Properties predicted by machine learning for real and hypothetical materials (not simulated directly):

According to ML-r2SCAN, Ba3SiGe7Pb6O25 (C2) has an estimated band gap of 3.39 eV.